Approximate values from a learned model:

Q: What does ML-DFT-r2SCAN give for BiYLi$_{2}$Te in No. 166 (T = 300 K)?
A: The median mean free path of heat-carrying phonons is 38 nm.

Task: estimate the ML-DFT-PBEsol result for GaNaN in No. 129.
Answer: density of states at the Fermi energy 0.181 per eV per atom

Task: estimate the ML-DFT-r2SCAN result for GaAuMg$_{2}$ in No. 63.
Answer: interband imaginary permittivity ε″ at 1 eV 40.8

Q: What does ML-DFT-r2SCAN give for Pt$_{2}$Zr$_{7}$Ge$_{2}$ in No. 44?
A: The mass density is 8.59 g/cm^3.

Q: What does ML-DFT-r2SCAN give for LiRh31 in Immm?
A: The minimum unscreened ħω_p over polarizations is 5.50 eV.

Q: What does ML-DFT-r2SCAN give for Y2ScAs3 in I4/mmm?
A: The interband imaginary permittivity ε″ at 5 eV is 9.1.

Q: What does ML-DFT-r2SCAN give for YVO4 in I41/a?
A: The hole polaron coupling constant (Froehlich alpha) is 4.2.

Q: What does ML-r2SCAN+rVV10 shifted to the HSE06 gap give for RbFrI$_{2}$ in No. 36?
A: The 589 nm birefringence is 0.0070.